A fitted model's guesses for real and hypothetical materials (not calculations).

Crystal; Symmetry; Functional; Mean-field estimate of the ordering temperature [K]
TlNiPdF5; Imma; ML-r2SCAN+U; 31
SrFeSi2O6; Ama2; ML-r²SCAN; 23.6